MgZn2Al2Ge2 [P-3m1]
functional: ML-PBEsol
energy of formation: -0.04 eV/atom